These calculated values have been blurred a little, so none is exact.

The approximate hybrid DFT (HSE06) value of the transition level ε(2−/4−) measured down from the CBM for the Ge-Ge pair (Ge(Zr)–Ge(Zr)) in monoclinic O2Zr is about 0.5 eV.
The value we adopt for the approximate hybrid DFT (HSE06) pair binding energy for neutral pair from neutral constituents (positive = bound) of the F-C pair (F(O)–C(O)) in orthorhombic HfO2 (Pca21, orthorhombic) is 2.6 eV.
We consider vacancy-assisted diffusion of substitutional Mg on Ti sites in hexagonal Ti (P63/mmc, hexagonal, hcp), for which the approximate DFT (r2SCAN) diffusional activation energy is 2.92 eV.
The approximate hybrid DFT (HSE06) number for the donor ionization energy (+/0) of the F-O pair (F(i)–O(F)) in fluorite CaF2 (remark: O_F–F_i(+1) has rearranged away from the named sites) is 8.22 eV.
Q: What is the approximate r²SCAN+rVV10 with HSE06 band edges conduction band offset ΔEc (positive if lower in the substrate) for Si2N2O(110) covered by Ag4SiO4(110)? A: -3.8 eV.
We consider the Sb dopant occupying Si site 2 in plane 2 of an amorphous Co0.50Si0.50 contact to Si (1 Co and 4 Si nearest neighbors, sample 1), for which the approximate r²SCAN (Ansatz, on VASP's structure) dopant segregation energy referenced to the bulk is -0.5 eV.
The short answer is that the approximate hybrid DFT (HSE06) pair binding energy for neutral pair from neutral constituents (positive = bound) for the N-Al pair (N(C)–Al(Si)) in beta-CSi (remark: Al_Si(0) may not be converged) is 3.10 eV.
For the vacancy–solute binding energy (positive values indicate attraction) for Co migration by the vacancy mechanism in Ta (Im-3m, bcc, on Ta's site, paired with a vacancy of Ta), the approximate DFT (r2SCAN) value is 0.4 eV.
Evaluating the segregation energy normalized by the number of defects for a Σ5(210) grain boundary in Cu with C in hole 2 and its roomy atom taken out, in a 2-fold cell with approximate r²SCAN (Ansatz, on a learned potential's structure, mesh ang: 32) gives about -0.4 eV.
Modelling vacancy-assisted diffusion of substitutional Ag on Ta sites in cubic Ta (Im-3m, cubic, bcc) with approximate DFT (r2SCAN), one finds that the diffusional activation energy is 4.12 eV.
Checked the approximate hybrid DFT (HSE06) solute segregation energy ΔE_seg referenced to a bulk-like site in Ge for Al replacing Ge or Si at the interface between Ge and the Si(111) substrate (1.95×10¹⁴/cm²) and got about 0.04 eV.
For a system consisting of HfIr3(100) on a Ba3In2O6(001) substrate (remark: this method failed a lab check: work of separation), the approximate r²SCAN+rVV10 work per unit area to separate the interface into two free surfaces is 2.02 J/m^2.
The approximate DFT (r2SCAN) result for the solute segregation energy ΔE_seg referenced to a bulk-like site in Ge of Al replacing Ge or Si at the interface between Ge and the Si(110) substrate (1.59×10¹⁴/cm²) is 0.08 eV.
Q: What is the approximate DFT (r2SCAN) transition level ε(2+/0) measured from the VBM for the H-N pair (H(i)–N(O)) in monoclinic O2Zr? A: 0.94 eV.
Method: approximate PBE0; property: pair binding energy for (Ga(Al)-Ti(Al))^- formed from Ga(Al)^0 + Ti(Al)^- (positive = bound); structure: Ga on Al's site next to Ti on Al's site in α-Al2O3 (R-3c); value: -0.16 eV.
If you need the highest saddle-point energy for solute jumps for Mn migration by the vacancy mechanism in TiN (Fm-3m, rock-salt, on Ti's site, paired with a vacancy of Ti), approximate DFT (r2SCAN) gives 2.0 eV.
In the case of substitutional Bi on the Si site at the GaP/Si(001) interface (0.84×10¹⁴/cm²), the solute segregation energy ΔE_seg referenced to a bulk-like site in Si from approximate DFT (r2SCAN) is 0.00 eV.
